Calculated results with some random noise added

When a nitrogen self-interstitial neighboring a scandium dopant on a gallium site in gallium mononitride is calculated with approximate HSE06, the transition level below conduction band (+2/+1) is 2.57 eV.
We ran approximate HSE06 on Al on Hf's site next to interstitial Cu in monoclinic HfO2 [P21/c] and found that its transition level below conduction band (+2/+1) is 4.61 eV.